Estimates, from a fitted model

For each compound: ML-estimated melting point [K]; ML-estimated bulk modulus B [GPa]; ML-estimated enthalpy of formation from the elements [eV/atom]
SbPt2 = 1429 178 -0.36
Nb2O2(S2O5)(SO3)2 = 686 20.0 -1.8
LuSi3 = 1389 100 -0.38
K2Sr2H5N3 = 815 28.8 -0.59
Rb4Ag2AuI6Br3 = 703 14.2 -1.0
Ge2CN4 = 1063 69 -0.03
NdTeCl = 1519 61 -2.1
SeF4 = 250 10.8 -1.7
Na12P4S13 = 947 25.0 -1.1
SiPPd = 1252 121 -0.47
Hf2Co = 1540 115 -0.35
RbSi3 = 1026 32.2 -0.08
ErMn3I9 = 871 16.4 -1.0
EuI3 [P63/m] = 830 17.5 -1.5
La3Al5O12 = 2071 154 -3.6
CdCl3 = 605 17.4 -1.1